Estimates, from a fitted model

Columns: ML-estimated static dielectric constant ε(0); ML-estimated bulk modulus K [GPa]; ML-estimated formation enthalpy [eV/atom]
PdScF5 = 6.4 36.7 -3.02
Sc0.08Al0.92N = 10.8 195 -1.66
Co4Na12PO13 = 8.2 55 -1.77
Ga3Tl12Se2I17 = 15.7 15.8 -0.64
Gd2B6H6O15 = 7.6 82 -2.43
La3ScCa4O10 = 24.9 117 -3.57
Zn3Ti4CaO12 = 133 198 -2.89
Ca4SiSn4O14 = 17.4 154 -2.69
Ta2Ba3O8 = 15.4 74 -3.29
ZrTaDyO6 = 25.4 166 -3.61
CaTe0.9Mo0.1O4 = 11.0 96 -2.12
PtMnNd2O6 = 17.7 169 -2.58
Pr0.94Y0.06AlO3 = 22.6 194 -3.70
RuRb4O4 = 9.7 34.0 -1.48
Ba0.44Sr0.56BrCl = 8.2 31.7 -2.73
CHfO3 = 11.2 133 -2.63
Ge5Ga13H18ClO38 = 8.9 87 -1.76
PtLa4Ca3Ba4O15 = 20.9 110 -3.14
Cd0.52Mg0.48CO3 = 7.9 103 -1.92
PtMnO3 = 12.7 189 -1.28
AlO = 7.6 127 -2.82
Fe3Sr4ScO10 = 18.3 133 -2.71
Ba3S4 [P42/mbc] = 13.4 39.2 -2.07
MnSb2Ba5O11 = 16.9 102 -2.63
Ni3Fe4Nb6O24 = 20.1 179 -2.32
Fe2EuSeO7 = 13.1 104 -1.89
SnHf3I8 = 9.9 22.3 -0.92
Li2ErAlGeC = 25.4 86 -0.50
Ba4Yb2Se7 = 14.4 46.9 -2.22
GaHoS3 = 12.7 62 -1.64
LaTbO3 = 27.8 143 -3.81
YBaNaO3 = 17.9 86 -3.06